Estimates, from a fitted model

For each compound: ML-estimated high-frequency dielectric constant; ML-estimated thermal conductivity κ [W/(m K)]
NaAgN2O6 [P21/c, #14]: 2.6 0.95
TbFeS3: 10 1.71
FeAsSeS2: 10 2.66
Si0.32Ge0.68O2: 2.7 9.4
MnP3: 18 10.1
La2Sr2O5: 4.0 1.59
Ge2P2Te4O: 20 0.88
Eu2Tm6Pt2O15: 4.7 3.24
Yb2Pb2O7: 5.2 1.99
YTbO3: 3.9 3.12
Fe0.3Cu0.7Cr2S4: 11 2.65
TaCl4.95Br0.05: 3.8 0.98
BaAg2SnTe4: 9 0.480
K3Ga2As3: 7.2 2.02
BaCu3Ti4O12: 6.2 2.91
NiPdCl6 [R-3, #148]: 5.4 2.12
Mn0.79Fe0.21O: 5.0 4.73
Rb3Tl2I5: 3.7 0.415
Ti2SO7: 3.9 3.32
Cs2OsI6: 5.3 0.52
Fe2Te3O8: 4.2 1.87
Zn7BiO12: 4.7 4.48
In0.08Ga0.92N: 5.2 36.5
NbPSe4S3: 6.3 1.64
RbV(NbO4)2 [P-3m1, #164]: 4.1 1.56
K2EuRePdO7: 4.8 2.34
LuNbS4: 8 2.05
PbS2O4: 3.8 1.34
chalcopyrite BeSnP2: 9 19.2
MgGeP2 [I-42d, #122]: 8 21.3
BeGeAs2: 11 37.1
NiFe0.04Mn0.96Se2: 12 2.32